- Fm-3m Xe (100)/I-42d CuBSe2 (101) heterojunction: ML-r2SCAN+rVV10 with HSE06 band edges valence-band edge of Xe above that of CuBSe2 -3.3 eV
- P63mc GaN(11-20) on P4/nmm Ba2OTe(001): ML-r2SCAN+rVV10 with HSE06 band edges valence-band edge of GaN above that of Ba2OTe -0.7 eV
- C2/m Gd3BiO3 (100)/F-43m BP (110) heterojunction: ML-r2SCAN+rVV10 with HSE06 band edges (remark: 4f levels left out) valence-band edge of Gd3BiO3 above that of BP 1.4 eV
- P-3m1 MgI2 (0001)/I4/mmm BaO2 (001) heterojunction: ML-r2SCAN+rVV10 with HSE06 band edges valence-band edge of MgI2 above that of BaO2 -1.1 eV
- Fm-3m KCl(100) on Pca21 HfO2(100): ML-r2SCAN+rVV10 with HSE06 band edges valence-band edge of KCl above that of HfO2 0.1 eV
- F-43m BAs (111)B/Cmcm Ca3VN3 (100) heterojunction: ML-r2SCAN+rVV10 with HSE06 band edges valence-band edge of BAs above that of Ca3VN3 0.6 eV
- P21/m HfSe3(001) on P-3m1 SnS2(0001): ML-r2SCAN+rVV10 with HSE06 band edges valence-band edge of HfSe3 above that of SnS2 1.5 eV
- Fm-3m Rb2O (111)/P-3m1 CaMg2As2 (0001) heterojunction: ML-r2SCAN+rVV10 with HSE06 band edges valence-band edge of Rb2O above that of CaMg2As2 -0.5 eV
- Fd-3m Si (110)/P42/n Ag4SiO4 (101) heterojunction: ML-r2SCAN+rVV10 with HSE06 band edges valence-band edge of Si above that of Ag4SiO4 0.9 eV
- F-43m GaSb(110) on R-3 Ba2BiSbO6(01-12): ML-r2SCAN+rVV10 with HSE06 band edges valence-band edge of GaSb above that of Ba2BiSbO6 1.4 eV
- Pnma MoO3 (100)/P21/m Bi2In4S9 (101) heterojunction, lattice match 2: ML-r2SCAN+rVV10 with HSE06 band edges valence-band edge of MoO3 above that of Bi2In4S9 -2.5 eV
- I4/mmm Ca2ZnN2 (001)/Cmcm InI (001) heterojunction: ML-r2SCAN+rVV10 with HSE06 band edges valence-band edge of Ca2ZnN2 above that of InI 0.4 eV
- Pnnm OsP2 (010)/Fm-3m BaF2 (111) heterojunction: ML-r2SCAN+rVV10 with HSE06 band edges valence-band edge of OsP2 above that of BaF2 4.2 eV
- P4/nmm LaSF (001)/Pm-3m SrTiO3 (110) heterojunction, lattice match 2: ML-r2SCAN+rVV10 with HSE06 band edges valence-band edge of LaSF above that of SrTiO3 0.9 eV
- F-43m CdSe(100) on P3121 Se(10-10): ML-r2SCAN+rVV10 with HSE06 band edges valence-band edge of CdSe above that of Se 0.1 eV
- Pm-3m Sr3BiC (100)/Pm-3m LaAlO3 (110) heterojunction, lattice match 3: ML-r2SCAN+rVV10 with HSE06 band edges valence-band edge of Sr3BiC above that of LaAlO3 3.6 eV
- Fm-3m Li2S (110)/Pnma LaYO3 (100) heterojunction: ML-r2SCAN+rVV10 with HSE06 band edges valence-band edge of Li2S above that of LaYO3 0.9 eV
- P4/nmm BiOF (001)/P42/mnm SnO2 (101) heterojunction: ML-r2SCAN+rVV10 with HSE06 band edges valence-band edge of BiOF above that of SnO2 -0.1 eV
- Pnma SrHfO3 (001)/F-43m BAs (110) heterojunction: ML-r2SCAN+rVV10 with HSE06 band edges valence-band edge of SrHfO3 above that of BAs -4.3 eV
- P3121 Te (10-10)/P63mc CdSe (10-10) heterojunction: ML-r2SCAN+rVV10 with HSE06 band edges valence-band edge of Te above that of CdSe 1.0 eV
- C2/c Bi2Se3O10 (11-1)/P63/mmc LaSeF (10-12) heterojunction: ML-r2SCAN+rVV10 with HSE06 band edges valence-band edge of Bi2Se3O10 above that of LaSeF -2.2 eV
- P-4m2 InGaP2 (100) [zincblende (110)]/I-42d CuInTe2 (110) heterojunction: ML-r2SCAN+rVV10 with HSE06 band edges valence-band edge of InGaP2 above that of CuInTe2 -0.4 eV
- R-3c LaAlO3 (10-14)/Pnma CaMnO3 (001) heterojunction: ML-r2SCAN+rVV10 with HSE06 band edges valence-band edge of LaAlO3 above that of CaMnO3 0.1 eV
- F-43m GaP (110)/Cmce P (010) heterojunction: ML-r2SCAN+rVV10 with HSE06 band edges valence-band edge of GaP above that of P -1.0 eV